{"formula": "amorphous SiO2/HfO2 with a mixed-oxide dipole layer (75% Na, 25% C)", "xc": "ML-r²SCAN", "remark": "a learned potential made the glass; this method failed a lab check; the HfO2 is largely crystalline", "threshold-voltage change (ΔV_TH) [V]": -1.441}